These notes report only estimates from a machine-learned model of what the named methods would give, not calculations or measurements. Some random noise has been added.

Density functional theory with ML-predicted HSE06 puts the binding energy (neutral pair relative to its separate neutral parts, positive if bound) for the N_i defect and substitutional Re on the B site on neighbouring sites in cubic BN at 1.99 eV.
Using ML-predicted r2SCAN, we find that the dopant segregation energy (best interface site relative to the semiconductor interior, negative if the interface is preferred) for N at an interstitial site at the boundary between Si(001) and a film of Pt3Ga (remark: an idealized interface) is -1.4 eV.
We report the ML-predicted r2SCAN+rVV10 relaxed separation work (lower of the values for leaving the impurity on the film or on the substrate) for Rh(001) deposited over 5.8 atoms/nm² of F on PtCoO2(01-12) (delafossite structure) (remark: this method has passed no lab check, and failed one on pairs that react) as 1.9 J/m2.
The total binding energy obtained with ML-predicted HSE06 for a vacancy whose nearest neighbours include one Si and two Te in Ge (Fd-3m) (remark: all defects neutral) is 4.31 eV.
Turning to a defect pair in SiGe, ordered as zinc blende (the real alloy is random) with the B interstitial next to substitutional Mg on the Si site, the ML-predicted HSE06 pairing energy (isolated neutral defects minus neutral pair, positive if bound) amounts to 2.3 eV.
